# Properties predicted by machine learning for materials that may not exist

[ML-r²SCAN] Sc28Hg7SbS12 (P-1): estimated band gap = 0.00 eV
[ML-r²SCAN+rVV10] As2Cs2LiLu (#72): estimated band gap = 1.58 eV